- CuPrS₂ (No. 62): ML-r2SCAN (remark: without LO-TO splitting) highest optical phonon frequency at Γ 347 1/cm
- La₁₂Y₃In (No. 123), La–Y exchange defect, charge: 0: ML-r2SCAN defect formation energy E_form of a closely spaced antisite pair -0.13 eV
- Li₈SiO₆ (No. 2): ML-r²SCAN+rVV10 bulk modulus K 88 GPa
- Rb₃Ge₂Br₃F₄ (No. 44): ML-r²SCAN+rVV10 effective mass of a hole (m*h) 0.41 m_e
- AlSb(110) covered by ScRu: ML-r2SCAN interface energy -0.32 J m⁻²
- interface of Hg₀.₂₅Cd₀.₇₅S₀.₁₂₅Se₀.₈₇₅ with HgCdSe (6.25% Hg), coherently strained to (001)-oriented ZnTe: ML-HSE06 + spin-orbit coupling (remark: this method failed a lab check) ΔEv (Hg₀.₂₅Cd₀.₇₅S₀.₁₂₅Se₀.₈₇₅ relative to Hg₀.₀₆₂₅Cd₀.₉₃₇₅Se) 0.06 eV
- ScAmO₃ (No. 5): ML-r2SCAN optical permittivity ε_opt 5.26
- Au(111) (Fm-3m)/CuIF₇(001) (I4/m) interface, coincidence cell 2: ML-r²SCAN+rVV10 with HSE06 band edges (remark: this method failed a lab check) Schottky barrier Φn 0.59 eV
- Pd₂Si(0001) (P-62m)/TiS₂(0001) (P-3m1) interface: ML-r²SCAN+rVV10 with HSE06 band edges (remark: this method failed a lab check) Schottky barrier Φn 0.25 eV
- Be5AlGa2Si5N13 (P21/m), (10-1) surface, from the bulk band edges: ML-HSE06 IP 6.77 eV
- CsNaPb₂Cl₆ (No. 146): ML-r²SCAN+rVV10 effective mass of electrons 0.85 m_e
- Sr₂ScGaSe₅ (No. 36), at T = 300 K: ML-r²SCAN+rVV10 isotope-pure lattice thermal conductivity (LTC) 1.98 W/m-K
- K₂Mn₂C₁₂O₁₂·2H₂O (No. 14), neutral Vac_H center, in the hydrogen-rich limit: ML-r²SCAN+rVV10 E_f 1.37 eV
- Li₂Sr₂UO₆ (No. 41): ML-HSE06 predicted bandgap 4.03 eV
- Sr₃Ca₆HfZr₂In₃ (No. 63): ML-r2SCAN E_form -0.16 eV atom⁻¹
- a-Y₀.₄₇Si₀.₃Al₀.₂₃OxNy (N/(N+O) = 0.32): ML-r2SCAN (remark: a learned potential made the glass) energy of formation -2.74 eV atom⁻¹
- Li3AlF6 (Pna21), Te on F's site: ML-HSE06 (remark: further charges may be stable) (0/−) defect level above the top of the valence band 5.80 eV
- ordered CaBr₀.₅Cl₁.₅ (No. 166), Li_Ca center: ML-DD-RSH-CAM (remark: further charges may be stable) (0/−) defect level above the top of the valence band 2.20 eV
- TiTaNbIr (No. 216): ML-r2SCAN plasma frequency 5.04 eV
- amorphous B41N50H9 at 2.975 g/cm³: ML-r2SCAN (remark: a learned potential made the glass) DC dielectric constant 7.6
- Sc₂S₃ (No. 12), Al_Sc center: ML-r²SCAN with HSE06 band edges (remark: further charges may be stable) (0/−) defect level above the top of the valence band 2.36 eV
- La₂OAg₂ (No. 127): ML-r2SCAN plasma frequency 3.25 eV
- Y₂Te₃ (No. 166), F_Te center: ML-r²SCAN+rVV10 with HSE06 band edges (remark: further charges may be stable) (+/0) defect level above the top of the valence band 1.51 eV
- Y₆Sc₆Al₃₂Pd₇Au₇ (No. 225): ML-r2SCAN (remark: without LO-TO splitting) highest optical phonon frequency at Γ 379 1/cm
- a-La₂O₃-SiO₂-Al₂O₃ (32.4 mol% La₂O₃ and 8.5 mol% Al₂O₃, balance SiO₂): an ML model of a learned potential ρ 4.46 g/cm^3
- Th₂AuCu₃ (No. 69), neutral Vac_Cu center, in the copper-rich limit: ML-r2SCAN E_f 0.91 eV
- Ti(0001) coating on YF₃(111) (β-YF3 type): ML-r²SCAN+rVV10 with HSE06 band edges Schottky barrier Φn 3.09 eV
- amorphous SiO2/HfO2 with an oxide layer of 50% Al and 50% Li: ML-r2SCAN (remark: a learned potential made the glass; this method failed a lab check; the HfO2 is largely crystalline) shift in threshold voltage -0.511 V
- NaPt₄Ge₄ (No. 97), (210)-oriented surface: ML-r2SCAN surface energy per unit area 0.84 J m⁻²
- MgNd₂S₄ (No. 122): ML-HSE06 (remark: 4f levels left out) predicted bandgap 2.86 eV
- AlP(001) covered by NbCr₂: ML-r2SCAN interface energy 0.82 J m⁻²
- Au(111) coating on Sr-ended SrHfO₃(010) (orthorhombic perovskite type): ML-r²SCAN+rVV10 with HSE06 band edges Schottky barrier Φn 3.70 eV